Within ML-DFT-r2SCAN, Mg2Ru2Ge (P4/mbm) is found to have an interconnect figure of merit ρλ of 18.0 ×10⁻¹⁶ Ω m².

Sc3Ti (Pmmn) was studied in ML-DFT-r2SCAN, where its unscreened plasma energy of the conduction electrons equals 2.09 eV.